# Output of a DFT surrogate for known or invented materials (not calculations)

ZrPd5Ga4 [P4/mmm] by ML-DFT-r2SCAN -> imaginary part of the interband dielectric function at 1 eV 24.2
Rh₁₂Pt₃Zn₉Sr₁₀Ba₂ [#166] by ML-DFT-r2SCAN -> L* 77.4
Au₂Mg₂Ca₇ [#44] by ML-DFT-r2SCAN -> imaginary part of the interband dielectric function at 5 eV 3.25
Os₂Ca [#227] by ML-DFT-r2SCAN -> unscreened Drude plasma frequency ħω_p 4.70 eV
Co₆Fe₆KGe₆ [#174] by ML-DFT-r2SCAN -> max. atomic moment 2.92 Bohr magnetons
BaLaAgSe2S [Cmcm], Sc on Ba's site, in the growth that favours it most by ML-r2SCAN+rVV10 with HSE06 band edges (remark: further charges may be stable) -> defect formation energy ΔHD,q (q = +1, EF = EV) 0.56 eV
AlAg₃Ti₂ [#65] by ML-DFT-r2SCAN -> solar absorptance of an opaque sample 41.8 %
NbSbBr₂ [#5] by ML-r2SCAN+rVV10 and r2SCAN -> average ħω_LO 19.4 meV
I41md TaAs(103) on Cmcm CaPtO3(110) by ML-r2SCAN+rVV10 with HSE06 band edges (remark: this method failed a lab check) -> hole barrier height 1.28 eV
Cd₃Cs₂Br₈ [#12] by ML-r2SCAN+rVV10 shifted to the HSE06 gap -> Vd 28.4
GaAu₃Ca₄ [#139] by ML-DFT-r2SCAN -> largest principal plasma frequency 5.37 eV
LaCaPTe [#160] by ML-r2SCAN+rVV10 -> widest phononic band gap 13 1/cm